Surrogate-model predictions for materials that may not exist:

RbTaTeO6 [P312]
functional: ML-r2SCAN
electron effective mass: 0.74 electron masses

Na<sub>2</sub>LiPaS<sub>4</sub> [P2/m]
functional: ML-r2SCAN
electron effective mass: 9.3 electron masses

K<sub>3</sub>SmGa<sub>3</sub>B<sub>12</sub>S<sub>12</sub>I [P6<sub>3</sub>22]
functional: ML-r2SCAN
electron effective mass: 1.06 electron masses

praseodymium formate (Pr(HCO<sub>2</sub>)<sub>3</sub>) [R3m]
functional: ML-r2SCAN
electron effective mass: 1.51 electron masses

Bi<sub>2</sub>OTe<sub>2</sub> [Pnma], carriers: electrons
functional: ML-HSE06 with spin-orbit coupling where it matters, over all directions
electron effective mass: 0.269 electron masses

InGeSiP [Pmm2]
functional: ML-r2SCAN+rVV10
electron effective mass: 0.193 electron masses

C<sub>14</sub>H<sub>9</sub>BrN<sub>4</sub>O [C2/m]
functional: ML-r2SCAN+rVV10
electron effective mass: 5.4 electron masses

Na<sub>2</sub>ScInS<sub>4</sub> [R-3m]
functional: ML-r2SCAN+rVV10
electron effective mass: 0.70 electron masses

K<sub>2</sub>NiH<sub>5</sub> [P4/mmm]
functional: ML-r2SCAN
electron effective mass: 0.81 electron masses

Ca<sub>2</sub>LaWO<sub>6</sub> [C2/m]
functional: ML-r2SCAN+U
electron effective mass: 1.43 electron masses

BaSrH2Br2O2 [Pc]
functional: ML-r2SCAN
electron effective mass: 0.38 electron masses

Ba<sub>6</sub>HfZr<sub>3</sub>S<sub>14</sub> [P-1]
functional: ML-r2SCAN+rVV10
electron effective mass: 0.41 electron masses

HfMg<sub>4</sub>Zr<sub>3</sub>Cr<sub>4</sub>O<sub>24</sub> [C2/m]
functional: ML-r2SCAN+U
electron effective mass: 5.7 electron masses

C<sub>15</sub>H<sub>12</sub>FN<sub>3</sub>O [P2<sub>1</sub>]
functional: ML-r2SCAN+rVV10
electron effective mass: 6.9 electron masses

tetraarsenic triselenide (As<sub>4</sub>Se<sub>3</sub>) [Pnma]
functional: ML-r2SCAN
electron effective mass: 0.91 electron masses

CsFO5Ta2 [Pna2_1, orthorhombic]
functional: ML-r2SCAN
electron effective mass: 1.36 electron masses